Nd4Al2BiTe2Pd8 in P21/m by ML-r²SCAN → density 8.87 g/cm³
hexagonal Mg3Zn4 in P6_3/m, No. 176 by ML-r²SCAN → density 4.62 g/cm³